Y2Cu3Zn6 (P-3m1)
functional: ML-r²SCAN
imaginary part of the interband dielectric function at 5 eV: 6.78

SrSn11Al (C2/m)
functional: ML-r²SCAN
imaginary part of the interband dielectric function at 5 eV: 3.66

Sc2Co6Pd10Rh (P-31m)
functional: ML-r²SCAN
imaginary part of the interband dielectric function at 5 eV: 6.51

Sc2Ge3Si (Pmm2)
functional: ML-r²SCAN
imaginary part of the interband dielectric function at 5 eV: 10.8

Ba2LaSbN (P4/mmm)
functional: ML-r²SCAN
imaginary part of the interband dielectric function at 5 eV: 6.38

Pt5Ir (P-62m)
functional: ML-r²SCAN
imaginary part of the interband dielectric function at 5 eV: 5.09

Pt2Ge3 (P63/mmc)
functional: ML-r²SCAN
imaginary part of the interband dielectric function at 5 eV: 8.6

Zr3Cu2Be9 (Immm)
functional: ML-r²SCAN
imaginary part of the interband dielectric function at 5 eV: 9.4

SrIrGe (Pnma)
functional: ML-r²SCAN
imaginary part of the interband dielectric function at 5 eV: 5.96

La2AgSb (P4/mmm)
functional: ML-r2SCAN+rVV10
imaginary part of the interband dielectric function at 5 eV: 8.12

Si2RhAg (P21/m)
functional: ML-r²SCAN
imaginary part of the interband dielectric function at 5 eV: 10.4

Ba2Sr3Zn5Sn5 (P63/mmc)
functional: ML-r²SCAN
imaginary part of the interband dielectric function at 5 eV: 5.79

CuNi4In (F-43m)
functional: ML-r²SCAN
imaginary part of the interband dielectric function at 5 eV: 7.33

Ba2Pt2Zn (I4/mmm)
functional: ML-r²SCAN
imaginary part of the interband dielectric function at 5 eV: 5.35

Y2IrNi (Fm-3m)
functional: ML-r²SCAN
imaginary part of the interband dielectric function at 5 eV: 10.2

Y9Si2Pt3WAu3 (P-62m)
functional: ML-r²SCAN
imaginary part of the interband dielectric function at 5 eV: 7.47

Y2NbB6 (P6/mmm)
functional: ML-r²SCAN
imaginary part of the interband dielectric function at 5 eV: 8.6

NaSr2Sc9Fe6Ni12Ge8 (Pmn21)
functional: ML-r²SCAN
imaginary part of the interband dielectric function at 5 eV: 7.56

TiTaPdPt (P4mm)
functional: ML-r²SCAN
imaginary part of the interband dielectric function at 5 eV: 11.6

La2Pt3Sn5 (I4mm)
functional: ML-r²SCAN
imaginary part of the interband dielectric function at 5 eV: 8.5

La2Pt4Hf3Al (P-4m2)
functional: ML-r²SCAN
imaginary part of the interband dielectric function at 5 eV: 10.5

LaY3Zr4Ni8 (Pm)
functional: ML-r²SCAN
imaginary part of the interband dielectric function at 5 eV: 7.78

ScCuSi (P-62m)
functional: ML-r²SCAN
imaginary part of the interband dielectric function at 5 eV: 9.5

Ca3Ir (P63cm)
functional: ML-r²SCAN
imaginary part of the interband dielectric function at 5 eV: 3.28